1. Sr3Ga2O6 (space group I4/mmm), Sm on Sr's site: ML-HSE06 (remark: further charges may be stable; 4f levels left out) (+/0) CTL above the VBM 2.9 eV
2. GeSe4Y2 (space group No. 227), Ge antisite on the Se site: ML-HSE06 (remark: further charges may be stable) (+/0) CTL above the VBM 0.4 eV
3. zircon (O4SiZr), O interstitial: ML-HSE06 (remark: further charges may be stable) (+/0) CTL above the VBM 1.0 eV
4. LaN2OTa (space group No. 26), H at an interstitial site: ML-HSE06 (remark: further charges may be stable) (+/0) CTL above the VBM 2.1 eV
5. CaSiTeO6 (space group P312), Cl on O's site: ML-r2SCAN with HSE06 band edges (remark: further charges may be stable) (+/0) CTL above the VBM 4.1 eV
6. SSn (space group No. 62), Sb on the Sn site: ML-r2SCAN+rVV10 with HSE06 band edges (remark: further charges may be stable) (+/0) CTL above the VBM 1.1 eV
7. Mo4O15Sc2 (space group No. 14), Mo antisite on the Sc site: ML-r2SCAN with HSE06 band edges (remark: further charges may be stable) (+/0) CTL above the VBM 3.2 eV
8. S2Zr (space group No. 166), H at an interstitial site: ML-HSE06 (remark: further charges may be stable) (+/0) CTL above the VBM 1.7 eV
9. BaCuPo2ScSe (space group No. 63), Zn on the Sc site: ML-HSE06 (remark: further charges may be stable) (+/0) CTL above the VBM 0.0 eV
10. CSi (space group No. 186), vanadium on the Si site: ML-r2SCAN with HSE06 band edges (remark: further charges may be stable) (+/0) CTL above the VBM 1.4 eV
11. TlP5O14 (space group C2/c), O vacancy: ML-r2SCAN with HSE06 band edges (remark: further charges may be stable) (+/0) CTL above the VBM 2.0 eV
12. Ba2O6TiZr (space group No. 225), vanadium on the Ti site: ML-HSE06 (remark: further charges may be stable) (+/0) CTL above the VBM 1.9 eV
13. O2Rb2Sn (space group No. 19), H at an interstitial site: ML-r2SCAN with HSE06 band edges (remark: further charges may be stable) (+/0) CTL above the VBM 1.8 eV
14. NiSbSc (space group No. 216), Te on the Sb site: ML-HSE06 (remark: further charges may be stable) (+/0) CTL above the VBM 0.3 eV
15. Ag2CdSnSeS3 (space group Cm), Sm on Cd's site: ML-HSE06 (remark: further charges may be stable; 4f levels left out) (+/0) CTL above the VBM 1.1 eV
16. LuTaO4 (space group C2/c), Cr on Ta's site: ML-HSE06 (remark: further charges may be stable) (+/0) CTL above the VBM 1.4 eV
17. PtRuSn2Ta2 (space group No. 122), Cr on the Sn site: ML-r2SCAN with HSE06 band edges (remark: further charges may be stable) (+/0) CTL above the VBM 0.3 eV
18. ordered Mg0.5Zn0.5S (space group No. 92), S vacancy: ML-DD-RSH-CAM (remark: further charges may be stable) (+/0) CTL above the VBM 2.6 eV
19. Gd2O3 (space group Pnma), O vacancy: ML-DD-RSH-CAM (remark: further charges may be stable) (+/0) CTL above the VBM 4.6 eV
20. Rb2K5O2Br3 (space group I4/mmm), interstitial Br: ML-r2SCAN with HSE06 band edges (remark: further charges may be stable) (+/0) CTL above the VBM 0.4 eV
21. BaCd2Se2SrTe2 (space group No. 201), Se antisite on the Cd site: ML-DD-RSH-CAM (remark: further charges may be stable) (+/0) CTL above the VBM 0.6 eV
22. HgNa2O2 (space group No. 139), F on the O site: ML-r2SCAN with HSE06 band edges (remark: further charges may be stable) (+/0) CTL above the VBM 1.6 eV
23. AlFeO6Sr2 (space group No. 225), Cr on the Sr site: ML-HSE06 (remark: further charges may be stable) (+/0) CTL above the VBM 1.1 eV